MnSi (manganese monosilicide) (Fm-3m) was studied in ML-r2SCAN+rVV10, where its formation energy from the elements equals -0.10 eV per atom. The (211) surface of Sc2W5O2 (I4/mmm) was studied in ML-r2SCAN+rVV10, where its specific surface energy equals 2.86 J/m². Within ML-r2SCAN meta-GGA, Mg3Pd3Ag2 (Pmmm) is found to have an estimated electronic band gap of 0.00 eV. Within ML-r2SCAN+rVV10, HfS4 (P2_1/m) is found to have a formation energy from the elements of -1.10 eV per atom. Within ML-r2SCAN with HSE06 band edges, the Sc3In/O-terminated diamond(110) interface (remark: this method failed a lab check) is found to have an n-SBH of 3.40 eV. monolayer HfS2 on NiAl(110) was studied in ML-r2SCAN+rVV10 with HSE06 band edges (remark: this method failed a lab check), where its n-SBH equals 0.31 eV. the polar orthorhombic hafnia-type ZrO2(100)–Pt3Sn(111) interface was studied in ML-r2SCAN+rVV10 with HSE06 band edges, where its n-SBH equals 1.85 eV. The (010) facet of Ca2Pd2Au3 (C2/m) was studied in ML-r2SCAN meta-GGA, where its electron work function equals 3.85 eV.